* As1 Mg3 P2 Y1 [No. 166]: ML-r2SCAN+rVV10 amorphous limit of the lattice thermal conductivity 0.99 W/m-K
* Hf16Sb3PF12 [Pbam]: ML-r2SCAN (remark: probably metallic, and in good metals electrons carry most of the heat) amorphous limit of the lattice thermal conductivity 0.691 W/m-K
* Ca4 Ge1 S2 [No. 63]: ML-r2SCAN+rVV10 amorphous limit of the lattice thermal conductivity 0.783 W/m-K
* Ga1 In3 Ir4 Ni18 Pd6 [No. 146]: ML-r2SCAN (remark: probably metallic, and in good metals electrons carry most of the heat) amorphous limit of the lattice thermal conductivity 1.03 W/m-K
* As2 O7 V1 [No. 43]: ML-r2SCAN+U amorphous limit of the lattice thermal conductivity 0.99 W/m-K
* Au3 Cu4 La2 Ni1 [No. 115]: ML-r2SCAN (remark: probably metallic, and in good metals electrons carry most of the heat) amorphous limit of the lattice thermal conductivity 0.502 W/m-K
* Ag4 Ga1 Ge3 Sr2 [No. 115]: ML-r2SCAN (remark: probably metallic, and in good metals electrons carry most of the heat) amorphous limit of the lattice thermal conductivity 0.554 W/m-K
* Al3 Au1 Ti2 [No. 166]: ML-r2SCAN (remark: probably metallic, and in good metals electrons carry most of the heat) amorphous limit of the lattice thermal conductivity 1.21 W/m-K